Surrogate-model predictions

compound; functional; remark; result
CoAl(110) on LiGaO₂(100) (β-NaFeO2 structure); estimated r2SCAN+rVV10; this method failed a lab check: a work of adhesion's change between two substrates; separation work 1.98 J/m2
I4/mmm Pt2Si(112) on Pnma GeSe(100); estimated r2SCAN+rVV10; this method failed a lab check: work of separation; ideal work of separation (W_sep) 0.93 J/m2
F-43m CdS(110) on Fm-3m YN(100); estimated r2SCAN+rVV10; -; ideal work of separation (W_sep) 0.75 J/m2
film of CoPt(100) on Ag₂F(011̄1); estimated r2SCAN+rVV10; -; ideal work of separation (W_sep) 2.07 J/m2
film of TbMg(100) on ZrB₂(0001); estimated r2SCAN+rVV10; -; ideal work of separation (W_sep) 4.04 J/m2
film of ErMg(110) on Ni₂Ge(100); estimated r2SCAN+rVV10; -; ideal work of separation (W_sep) 3.19 J/m2
P4/mmm CoPt(101) on Cmcm CaTi2O4(010); estimated r2SCAN+rVV10; -; ideal work of separation (W_sep) 2.3 J/m2
film of NdS(100) on CuGaSe₂(110); estimated r2SCAN+rVV10; this method failed a lab check: work of separation; ideal work of separation (W_sep) 0.96 J/m2
film of ZnAl₂O₄(110) on NdRhO₃(001); estimated r2SCAN+rVV10; -; ideal work of separation (W_sep) 2.71 J/m2
Pb(001) on IrO₂(100) (rutile structure); estimated r2SCAN+rVV10; this method has passed no lab check, and failed one on pairs that react; separation work 1.73 J/m2
film of LaSb(100) on monoclinic MoO₂(010); estimated r2SCAN+rVV10; -; ideal work of separation (W_sep) 1.2 J/m2
I4/mcm Pt3Ge(101) on P212121 BaSiO3(001); estimated r2SCAN+rVV10; this method failed a lab check: work of separation; ideal work of separation (W_sep) 1.19 J/m2
film of Sc₃InN(110) on SrRuO₃(100); estimated r2SCAN+rVV10; -; ideal work of separation (W_sep) 3.17 J/m2
film of A15 W(111) on Bi₂Ir₂O₇(111); estimated r2SCAN+rVV10; -; ideal work of separation (W_sep) 4.63 J/m2
V(110) on SnO₂(110) (rutile structure); estimated r2SCAN+rVV10; this method failed a lab check: a work of adhesion's change between two substrates; separation work 4.6 J/m2
film of Nb₃Pt(110) on hexagonal CdSe(112̄0); estimated r2SCAN+rVV10; this method failed a lab check: work of separation; ideal work of separation (W_sep) 2.22 J/m2
film of HfGe₂(010) on MgO(100); estimated r2SCAN+rVV10; this method failed a lab check: work of separation; ideal work of separation (W_sep) 0.67 J/m2
Pm-3m ZrRh3(111) on Im-3m Nb(111); estimated r2SCAN+rVV10; -; ideal work of separation (W_sep) 4.57 J/m2
P63/mmc TaS2(0001) on P63/mmc Na3As(0001); estimated r2SCAN+rVV10; this method failed a lab check: work of separation; ideal work of separation (W_sep) 0.92 J/m2
Fd-3m YRh2(111) on P-6m2 ZrTe(10-11); estimated r2SCAN+rVV10; -; ideal work of separation (W_sep) 2.81 J/m2
Be(0001) on Si-ended Mo3Si(110) (A15 structure); estimated r2SCAN+rVV10; this method has passed no lab check, and failed one on pairs that react; separation work 2.78 J/m2
film of trigonal La₂O₃(0001) on LiC(101); estimated r2SCAN+rVV10; -; ideal work of separation (W_sep) 0.61 J/m2
film of MoSi₂(001) on Zr₉S₂(001); estimated r2SCAN+rVV10; -; ideal work of separation (W_sep) 4.21 J/m2
film of SrTe(100) on Gd₃NbO₇(010); estimated r2SCAN+rVV10; -; ideal work of separation (W_sep) 0.57 J/m2